Task: estimate the ML-r2SCAN+rVV10 result for K3NaAu2P2 [Pm, No. 6].
Answer: valence-band hole effective mass 1.8 m₀

Q: What does ML-r2SCAN meta-GGA give for SrPtO3 [Pbca]?
A: The valence-band hole effective mass is 3.2 m₀.

Q: What does ML-r2SCAN meta-GGA give for Li6CrCoCuBiH12 [P-1, No. 2]?
A: The valence-band hole effective mass is 2.0 m₀.

Task: estimate the ML-r2SCAN+U result for Sc2AlMnO6 [R3, No. 146].
Answer: valence-band hole effective mass 6 m₀